Estimates, from a fitted model

# ML-estimated average atomic volume [Å³/atom]; ML-estimated Young modulus [gigapascals]; ML-estimated enthalpy of formation ΔH_f [eV per atom]; ML-estimated thermal conductivity λ [W m⁻¹ K⁻¹]; ML-estimated melting point [kelvin]
Tb2Mn6Si4Au = 15.57, 187, -0.50, 5.0, 1600
SrRuRhO6 = 13.59, 95, -1.47, 4.47, 1300
BO4S4F3 = 15.83, 19.0, -1.43, 2.13, 360
NbCuAgGe (space group F-43m, cubic) = 15.37, 130, -0.13, 15.8, 1300
Al8LuTi4 (space group I4/mmm) = 16.96, 185, -0.45, 23.0, 1700
SrRhF6 = 13.05, 61, -2.62, 1.60, 880
Ba3Mg2Au2P4 = 25.1, 83, -0.97, 1.40, 1400
MnH5C2ClO4 = 10.85, 33.0, -1.03, 1.64, 590
LiMn0.08V0.92Ge2O6 = 11.15, 135, -2.19, 4.39, 1500
SbH8C5N2Cl3 = 13.18, 14.7, -0.18, 1.53, 440
KAlBV2HO9 = 12.12, 92, -2.51, 2.58, 1100
RbZnCO3F (space group P-62m, hexagonal) = 13.94, 68, -2.07, 1.31, 1100
Al12Mg5Ag4Gd5O6 = 17.16, 133, -1.19, 5.5, 1500
NdBi3 = 30.0, 49.7, -0.62, 15.6, 1200
Rb3Bi11H9N3 = 23.2, 23.8, -0.08, 4.33, 550
TlPH4C2O2 = 13.03, 18.8, -0.53, 1.26, 520
CsCo2H2C3Br3O = 21.4, 19.2, -0.57, 1.32, 680
Li2V3Co2H5C5O12 = 10.93, 78, -1.44, 2.91, 1000
Sr2P2FeHO9 = 12.06, 102, -2.66, 2.32, 1300
Ba3BiO = 32.9, 58, -1.73, 2.57, 1600
GaTeF = 22.7, 43.5, -1.51, 3.28, 990
BaCoSi4O10 = 13.97, 87, -2.99, 2.35, 1600
NaH4FO2 (space group P21/c, monoclinic) = 9.70, 26.3, -1.50, 2.03, 470
NaTaO2 = 10.92, 267, -2.48, 13.0, 2100